# Predictions of a model fitted to DFT for known or invented materials (not first-principles results)

orthorhombic Ag8TiSe6 (Pna2_1) by ML-r²SCAN → electronic permittivity by r2SCAN 10.2
tetragonal MnZrNbO6 (P4_2nm) by ML-HSE06 → electronic permittivity 5.15
monoclinic K2PrSbS4 (P2/c) by ML-HSE06 → electronic permittivity 5.75
monoclinic Na2Hg(SO4)2 (C2/c) by ML-HSE06 → electronic permittivity 2.63